Predictions of a model fitted to DFT for possibly hypothetical materials (not calculations).

According to ML-r²SCAN, orthorhombic In6Cr [Cmcm] has a plasma energy of 4.01 eV.

At the ML-r²SCAN level, tetragonal PdMgBaSb2 [P4/nmm] shows a plasma energy of 3.49 eV.

At the ML-r²SCAN level, RaCoCu [Imma] shows a plasma energy of 2.18 eV.

At the ML-r²SCAN+U level, Fr3Mn2O8 [R-3m] shows a plasma energy of 0.40 eV.